Machine-learning estimates, not calculations

Ge, Lu at a substitutional site complexed with the Mn interstitial | ML-DFT-HSE06 | association energy for Lu_{Ge}^{1-} + Mn_{i}^{2+} ⇌ (Lu_{Ge}–Mn_{i})^{1+} (isolated defects minus complex): 1.05 eV
MgO, K substituting for Mg complexed with Na substituting for Mg | ML-estimated DFT-HSE06 (remark: shallow levels aren't counted) | transition level ε(2-/1-) measured from the VBM: 1.32 eV
BN in F-43m, Co migration by the interstitial mechanism, zinc-blende, charge +3 | ML-DFT-HSE06 | migration barrier: 3.5 eV
α-Al2O3 in R-3c, interstitial Mn next to interstitial Mn | ML-predicted DFT-HSE06 | association energy for Mn_{i}^{0} + Mn_{i}^{1+} ⇌ (Mn_{i}–Mn_{i})^{1+} (isolated defects minus complex): 1.31 eV
monoclinic HfO2 in P2_1/c, Fe substituting for Hf complexed with S substituting for O | ML-estimated DFT-HSE06 | association energy for Fe_{Hf}^{2-} + S_{O}^{0} ⇌ (Fe_{Hf}–S_{O})^{2-} (isolated defects minus complex): 0.94 eV
zinc-blende SiC, Ge substituting for Si complexed with Zr substituting for Si | ML-DFT-HSE06 | association energy for neutral pair from neutral constituents (isolated defects minus complex): -0.07 eV
AlN, Ge substituting for Al complexed with the Be interstitial | ML-DFT-HSE06 (remark: shallow levels aren't counted) | transition level ε(1-/1+) measured from the VBM: 4.6 eV
hexagonal La2O3, Si diffusing interstitially, charge state +2 | ML-predicted DFT-r2SCAN | migration barrier: 1.53 eV
wurtzite ZnO in P63mc, Na on Zn's site next to Sr on Zn's site | ML-predicted DFT-HSE06 | association energy for Na_{Zn}^{1-} + Sr_{Zn}^{0} ⇌ (Na_{Zn}–Sr_{Zn})^{1-} (isolated defects minus complex): -0.04 eV
rutile SnO2 in P4_2/mnm, Ge substituting for Sn complexed with Sc substituting for Sn | estimated DFT-HSE06 (remark: shallow levels aren't counted) | transition level ε(1-/0) measured from the VBM: 1.02 eV
GaN, Li substituting for Ga complexed with a N-on-Ga antisite | ML-predicted DFT-HSE06 (remark: shallow levels aren't counted) | transition level ε(0/1+) measured from the VBM: 0.59 eV
Si, As at a substitutional site complexed with Mg at a substitutional site | ML-predicted DFT-HSE06 | association energy for As_{Si}^{1+} + Mg_{Si}^{2-} ⇌ (As_{Si}–Mg_{Si})^{1-} (isolated defects minus complex): 1.43 eV
cuprite (Cu2O), Ca substituting for Cu complexed with In substituting for Cu | surrogate DFT-HSE06 (remark: shallow levels aren't counted) | transition level ε(1+/2+) measured from the VBM: 0.65 eV
WSe2 in P63/mmc, S migration by the interstitial mechanism, bulk 2H, charge 0 | surrogate DFT-r2SCAN | migration barrier: 1.09 eV
zinc-blende BAs, vacancy-assisted diffusion of substitutional Mo on B sites, charge state -2 | estimated DFT-r2SCAN | migration barrier: 3.68 eV
sinoite (Si2N2O), Cl substituting for O complexed with the C interstitial | ML-predicted DFT-HSE06 | association energy for neutral pair from neutral constituents (isolated defects minus complex): 2.43 eV
α-quartz SiO2, vacancy on the O sublattice complexed with the Na interstitial | surrogate DFT-HSE06 (remark: shallow levels aren't counted) | transition level ε(1+/3+) measured down from the CBM: 6.13 eV
c-In2O3, Al substituting for In complexed with Mo substituting for In | ML-estimated DFT-HSE06 | association energy for Fermi energy at the conduction band edge (isolated defects minus complex): 0.01 eV
rutile TiO2 in P42/mnm, Te on O's site next to Zn on Ti's site | ML-estimated DFT-HSE06 | association energy for neutral pair from neutral constituents (isolated defects minus complex): 2.5 eV
hcp Ti, vacancy-assisted diffusion of substitutional O on Ti sites | estimated DFT-r2SCAN | migration barrier: 1.22 eV
β-Si3N4, Y substituting for Si complexed with Zr substituting for Si | ML-predicted DFT-HSE06 | association energy for Fermi energy at the conduction band edge (isolated defects minus complex): -0.95 eV
rutile GeO2 in P4_2/mnm, In substituting for Ge complexed with K substituting for Ge | ML-predicted DFT-HSE06 (remark: shallow levels aren't counted) | transition level ε(1-/0) measured from the VBM: 1.09 eV
baddeleyite (ZrO2), La substituting for Zr complexed with a vacancy on the Zr sublattice | ML-DFT-HSE06 (remark: shallow levels aren't counted) | transition level ε(5-/3-) measured from the VBM: 2.4 eV
molybdenite (MoS2) in P6_3/mmc, F substituting for S complexed with Te substituting for S | estimated DFT-HSE06 (remark: shallow levels aren't counted) | transition level ε(1-/0) measured from the VBM: 1.18 eV